ML estimates for materials that may not exist (not calculations):

We ran ML-r²SCAN on a (321) slab of Ba<sub>3</sub>Fe<sub>4</sub>O<sub>12</sub> [Im-3m] and found that its work function is 4.83 eV.
When a (010) slab of SrSc<sub>2</sub>Cu<sub>11</sub>Si<sub>10</sub>Ir<sub>2</sub> [Cmcm] is calculated with ML-r²SCAN, the work function is 3.73 eV.
When a (110) slab of LaGa<sub>5</sub> [F-43m] is calculated with ML-r²SCAN, the work function is 3.86 eV.
We ran ML-r²SCAN on a (102) slab of YPd<sub>4</sub>Si<sub>2</sub> [Pnma] and found that its work function is 4.04 eV.
When the (001) surface of Y4CuPd3 [I-4m2] is calculated with ML-r²SCAN, the work function is 3.42 eV.
When the (21-30) surface of LaMnGe3 [P63/mmc] is calculated with ML-r²SCAN, the work function is 3.97 eV.
When a (111) slab of Cu<sub>7</sub>Ge<sub>3</sub> [Pmm2] is calculated with ML-r²SCAN, the work function is 4.61 eV.
We ran ML-r²SCAN on a (11-20) slab of Mg<sub>3</sub>Ru<sub>4</sub>Si [R-3m] and found that its work function is 4.28 eV.
When the (100) surface of Co2RuIr [I-4m2] is calculated with ML-r²SCAN, the work function is 4.80 eV.
When a (01-11) slab of HfTa<sub>2</sub>V<sub>4</sub>W<sub>5</sub> [P-3m1] is calculated with ML-r²SCAN, the work function is 3.97 eV.
We ran ML-r²SCAN on a (11-20) slab of TmCrGe [P-6m2] and found that its work function is 3.87 eV.
We ran ML-vdW-DF-cx on a (0001) slab of Mo<sub>15</sub>S<sub>19</sub> [P6<sub>3</sub>/m] and found that its work function is 5.61 eV.
When a (0001) slab of PdCu<sub>3</sub>Ga<sub>2</sub> [P-3m1] is calculated with ML-r²SCAN, the work function is 4.59 eV.
We ran ML-r2SCAN+rVV10 on a (021) slab of YThZr<sub>2</sub>Si<sub>4</sub>W<sub>2</sub>C [Pma2] and found that its work function is 3.75 eV.
When the (101) surface of La2NiPt4Ga3 [P-4m2] is calculated with ML-r²SCAN, the work function is 3.38 eV.
We ran ML-r2SCAN+rVV10 on a (110) slab of Ba<sub>6</sub>Fe<sub>3</sub>O [Cmc2<sub>1</sub>] and found that its work function is 2.28 eV.